A fitted model's guesses (not first-principles results).

tetragonal ZnGeAs2 [I-42d, tetragonal], Y on the Ge site (Y_{Ge})
functional: ML-r2SCAN with HSE06 band edges
remark: further charges may be stable
E(0/-) - E_VBM: 0.04 eV

LiNb3O8 [C2/c], Mo on Nb's site
functional: ML-r2SCAN with HSE06 band edges
remark: further charges may be stable
E(0/-) - E_VBM: 3.85 eV

SiBCP [Pmm2], Si vacancy
functional: ML-r2SCAN with HSE06 band edges
remark: further charges may be stable
E(0/-) - E_VBM: 0.77 eV

orthorhombic SrAuSF [Cmme, orthorhombic], H interstitial (H_{i})
functional: ML-r2SCAN with HSE06 band edges
remark: further charges may be stable
E(0/-) - E_VBM: 1.36 eV